Estimated by a model fitted to DFT

Formula	Space group	Case	Functional	Result
zinc-blende AlAs	-	B at a site normally held by Al adjacent to the As vacancy	ML-estimated HSE06	binding energy of the pair in charge state +1 0.31 eV
BN	F-43m	O on N's site next to interstitial Na	ML-HSE06	pair binding energy for a Fermi level at the valence band's top -1.13 eV
monoclinic ZrO2	-	Na interstitial beside substitutional C on the O sublattice	estimated HSE06	association energy for C_O(+6) + Na_i(+1) → C_O–Na_i(+7) -0.64 eV
4H-SiC	-	Lu on C's site next to Sn on C's site	estimated HSE06	binding energy (attraction positive) for Lu_C(0) + Sn_C(0) → Lu_C–Sn_C(0) 0.67 eV